# A fitted model's guesses for real and hypothetical materials

ML-r2SCAN meta-GGA run on orthorhombic FeInSeY₄ (Cmcm, no. 63) finished: predicted bandgap = 0.0 eV
ML-r2SCAN+rVV10 run on monoclinic Ag₆As₂Mn₄Si₆Sr₃ (P2/c, no. 13) finished: predicted bandgap = 0.0 eV
ML-r2SCAN meta-GGA run on tetragonal Au₈Ba₄Ga₂Hf₃Zr₃ (I4̄, no. 82) finished: predicted bandgap = 0.0 eV
ML-r2SCAN meta-GGA run on Li3Ce2YSe6 (C2/m) finished: predicted bandgap = 0.8 eV
ML-r2SCAN meta-GGA run on orthorhombic AlLa₂Si₂ (Pbam, no. 55) finished: predicted bandgap = 0.0 eV
ML-r2SCAN meta-GGA run on monoclinic Se₂Te₂Ti₃ (C2/m, no. 12) finished: predicted bandgap = 0.0 eV
ML-r2SCAN meta-GGA run on cubic Bi₂Co₂ScTa (P2₁3, no. 198) finished: predicted bandgap = 1.0 eV
ML-optB88-vdW run on Ac8Al7InSe8 (P21/m) finished: predicted bandgap = 0.0 eV
ML-r2SCAN+rVV10 run on monoclinic Er₂K₃PuSe₆ (C2/m, no. 12) (remark: 4f levels left out) finished: predicted bandgap = 1.0 eV
ML-r2SCAN+rVV10 run on rhombohedral Ag₁₆Ho₉La₃Sc₄Te₃₂ (R3̄m, no. 166) (remark: 4f levels left out) finished: predicted bandgap = 1.0 eV
ML-r2SCAN meta-GGA run on tetragonal Pt₃Rh₉Sc₄Ta₈ (P4/mmm, no. 123) finished: predicted bandgap = 0.0 eV
ML-r2SCAN+rVV10 run on monoclinic C₁₆H₁₄Ag₄I₅N (P2₁/m, no. 11) finished: predicted bandgap = 1.8 eV
ML-r2SCAN meta-GGA run on orthorhombic BeCa₃S₄ (Pmn2₁, no. 31) finished: predicted bandgap = 3.2 eV
ML-r2SCAN meta-GGA run on orthorhombic Nb₁₄PdW (Cmmm, no. 65) finished: predicted bandgap = 0.0 eV
ML-r2SCAN meta-GGA run on triclinic Ca₃In₄Rh₄ (P1̄, no. 2) finished: predicted bandgap = 0.0 eV
ML-r2SCAN meta-GGA run on rhombohedral CHf₃O (R3m, no. 160) finished: predicted bandgap = 0.0 eV